Estimated by a model fitted to DFT

According to ML-predicted r2SCAN+rVV10, Cmcm NiB(111) with a P63/mmc C(0001) overlayer has a W_sep of 0.4 J m-2. According to ML-predicted r2SCAN+rVV10, Pm-3m MgAu(110) on Fd-3m CoAl2O4(110) (remark: this method failed a lab check: work of separation) has a W_sep of 1.51 J m-2. At the ML-predicted r2SCAN+rVV10 level, P4/mbm Hf3Ge2(100) with an I4/mcm Nb5Si3(110) overlayer shows a W_sep of 4.07 J m-2. According to ML-predicted r2SCAN+rVV10, Pnma Cr3C2(100) with a R-3m Bi4Se3(0001) overlayer has a W_sep of 2.19 J m-2.